Wherever a method is named below, the value is a machine-learned estimate of what it would give, not a calculation or measurement. Some random noise has been added.

Within estimated r²SCAN, the best-site segregation energy for one hydrogen atom in an interstitial position at the junction of Zn and SiGe(100) (remark: an idealized interface) comes to about -0.9 eV.
Note on niobium at an interstitial site located at the Ge(111)/ZrSi2 boundary (remark: an idealized interface): interfacial segregation energy with estimated r²SCAN is -2.77 eV.
The short answer is that the estimated r²SCAN segregation energy per atom (most stable interface position minus a position inside the semiconductor) for one bismuth atom in place of a host Si atom at an interface site in the Pt3Si (cementite type)/SiGe(100) stack (remark: an idealized interface) is -1.2 eV.
The estimated r²SCAN prediction for the interface segregation energy of copper at an interstitial site at the plane of contact between Zr2Si and Si(111) (remark: an idealized interface) is about -2.01 eV.
We consider an interface between a-In0.8Nb0.2O1.7 and Si(100) containing interstitial aluminum (remark: an idealized interface; a learned potential made the glass), for which the estimated r²SCAN segregation energy (negative when the best interface site is more stable than a site inside the semiconductor) is -3.4 eV.
Estimated r²SCAN | interstitial nitrogen at the buried interface of Ta2Si (CuAl2 type)-covered Si(100) (remark: an idealized interface) | segregation energy | -1.6 eV
